Values estimated by a neural network for materials that may not exist (not calculations).

PdCo6Y12 in Im-3 was studied in ML-DFT-r2SCAN, where its ρ(300 K) equals 154 micro-ohm cm.
Within ML-DFT-r2SCAN, Ta3ScC4 in Cmmm is found to have a ρ(300 K) of 19.7 micro-ohm cm.
CuFe2Ge in P-3m1 was studied in ML-DFT-r2SCAN, where its ρ(300 K) equals 17.6 micro-ohm cm.
Zr6P2O in C2/m was studied in ML-DFT-r2SCAN, where its ρ(300 K) equals 73 micro-ohm cm.
CuPd7 in Fm-3m was studied in ML-PBEsol+SOC, where its ρ(300 K) equals 9.0 micro-ohm cm.
NiRh3Be16Zn4 in P-43m was studied in ML-DFT-r2SCAN, where its ρ(300 K) equals 19.8 micro-ohm cm.
Within ML-DFT-r2SCAN, Ag3Sb in I4/mmm is found to have a ρ(300 K) of 18.5 micro-ohm cm.
Within ML-DFT-PBEsol, LaScRh2 in C2/m is found to have a ρ(300 K) of 27.2 micro-ohm cm.
Within ML-DFT-PBEsol, Au7Sb in C2/m is found to have a ρ(300 K) of 16.9 micro-ohm cm.
Within ML-DFT-r2SCAN, RhIr2Zn2Mg10Ca8 in P42/mmc is found to have a ρ(300 K) of 25.4 micro-ohm cm.
Within ML-DFT-PBEsol, Ta3HfC4 in Pm-3m is found to have a ρ(300 K) of 15.5 micro-ohm cm.
Ba20Si3B21 in Cmmm was studied in ML-DFT-r2SCAN, where its ρ(300 K) equals 131 micro-ohm cm.
Within ML-DFT-r2SCAN, BaTi2P4 in I4/mmm is found to have a ρ(300 K) of 48 micro-ohm cm.
Within ML-DFT-r2SCAN, SnTb5Te5 in C2/m is found to have a ρ(300 K) of 34.8 micro-ohm cm.
Fe2Cr10Zn21Mn27 in Cm was studied in ML-DFT-PBEsol, where its ρ(300 K) equals 112 micro-ohm cm.
Ni5InIr in P4/mmm was studied in ML-PBEsol+SOC, where its ρ(300 K) equals 19.7 micro-ohm cm.
Sc6C3P in P21/m was studied in ML-DFT-r2SCAN, where its ρ(300 K) equals 106 micro-ohm cm.
Within ML-DFT-PBEsol, Cu2Ti5MgSi3 in R3m is found to have a ρ(300 K) of 95 micro-ohm cm.
Within ML-DFT-PBEsol, AlAu2Ag5 in Pbam is found to have a ρ(300 K) of 5.9 micro-ohm cm.
Within ML-DFT-r2SCAN, Ti4Sc2SmN4 in Ia-3 is found to have a ρ(300 K) of 63 micro-ohm cm.
SrLa2 in P63/mmc was studied in ML-DFT-r2SCAN, where its ρ(300 K) equals 122 micro-ohm cm.
Cd3Ba4K in Pmmm was studied in ML-DFT-r2SCAN, where its ρ(300 K) equals 62 micro-ohm cm.
Within ML-DFT-r2SCAN, Al4MnSc2Si2 in I4/mmm is found to have a ρ(300 K) of 33.3 micro-ohm cm.
Within ML-PBEsol+SOC, Ba2BiO4 in I4/mmm is found to have a ρ(300 K) of 55 micro-ohm cm.
Pt4Zr11YN8 in P21/c was studied in ML-DFT-r2SCAN, where its ρ(300 K) equals 72 micro-ohm cm.
AgW14Au in P-1 was studied in ML-DFT-r2SCAN, where its ρ(300 K) equals 19.6 micro-ohm cm.
Within ML-DFT-r2SCAN, CoYC2 in Amm2 is found to have a ρ(300 K) of 57 micro-ohm cm.
Within ML-DFT-r2SCAN, SrFeC in P4/nmm is found to have a ρ(300 K) of 28.5 micro-ohm cm.
IrSi in Pm-3m was studied in ML-DFT-r2SCAN, where its ρ(300 K) equals 24.2 micro-ohm cm.
Zr2V2Co21B12Ru21 in Fm-3m was studied in ML-DFT-r2SCAN, where its ρ(300 K) equals 67 micro-ohm cm.
Ta3Mg2Nd3N8 in Pmm2 was studied in ML-DFT-PBEsol, where its ρ(300 K) equals 43.3 micro-ohm cm.
Within ML-DFT-r2SCAN, Pb6Ca2C in Fm-3m is found to have a ρ(300 K) of 64 micro-ohm cm.